A fitted model's guesses (not calculations):

amorphous 51.2HfO2–16.3La2O3–20.9SrO–11.6BaO (mol%) by ML-r2SCAN with HSE06's shift (remark: a learned potential made the glass; this method failed a lab check) -> estimated optical band gap (Tauc) 5.29 eV